Machine-learned estimates follow: all values approximate what the named method would give, and none is a calculation or measurement. Some random noise has been added.

For the neutral-pair binding energy (positive when the pair is more stable than its separate neutral parts) for substitutional P and one Zr atom in an interstitial position side by side in Ge, the ML-predicted HSE06 value is 0.6 eV.
Method: ML-predicted HSE06; property: interstitial-to-cluster binding energy; structure: a cluster of four As substituted next to a vacancy in Ge (Fd-3m) with one Cl atom in an interstitial position attached (remark: all defects neutral); value: 1.3 eV.
With ML-predicted HSE06, the interstitial trapping energy (energy before capture minus energy after, neutral charge states throughout) for Ge (Fd-3m) containing interstitial Zn attached to the dopant-decorated vacancy N2V is 3.9 eV.
For a system consisting of a cluster of four B substituted next to a vacancy in Si with an interstitial W atom attached, the ML-predicted HSE06 capture energy (drop in energy on adding one neutral interstitial to the neutral cluster) is about 4.0 eV.
For the 1NN complex of one H atom in an interstitial position with an interstitial H atom in SiGe (remark: all defects neutral), we find the ML-predicted HSE06 defect-defect binding energy to be 2.4 eV.
The ML-predicted HSE06 functional places the pair binding energy (energy of the isolated neutral defects minus that of the neutral pair) for Pt at a site normally held by Ge and the Li interstitial in adjacent positions in the germanium lattice at 1.51 eV.
For a substitutional Au atom and a single Hf atom replacing Si in adjacent positions in the Si (Fd-3m) lattice, the binding energy (neutral pair relative to its separate neutral parts, positive if bound) expected from ML-predicted HSE06 is about 1.00 eV.
